Estimates, from a fitted model

For each compound: ML-estimated volume per atom [Å³]; ML-estimated characteristic Debye temperature [K]
NiH2Tl6SeN4 | 18.90 151
BaZrB₂S₆ | 21.5 263
Al₀.₂H₁₃Pd₀.₈C₅Br₄NF | 12.94 194
LiGaTiO₄ | 10.24 608
LiS6Sm2V | 20.0 289
Al₃Ni₂₇Ge₁₄ | 12.18 366
K3Al2HgF11 | 14.23 300
Ca3GaN | 22.9 376